Machine-learning estimates, not calculations

SrSnO<sub>3</sub> (010) on a Pb<sub>2</sub>ZrTiO<sub>6</sub> (110) [perovskite (100)] substrate | ML-predicted r2SCAN+rVV10 | separation work 2.82 J/m2
Pnnm CaCl2(010) on P4/nmm LaCuOSe(102) | ML-predicted r2SCAN+rVV10 | separation work 0.66 J/m2
Ta<sub>3</sub>AlC<sub>2</sub> (0001) on a Hf<sub>3</sub>Ge (110) substrate | ML-predicted r2SCAN+rVV10 | separation work 4.98 J/m2
DyH<sub>2</sub> (111) on a RuAs<sub>2</sub> (001) substrate | ML-predicted r2SCAN+rVV10 (remark: this method failed a lab check: work of separation) | separation work 2.35 J/m2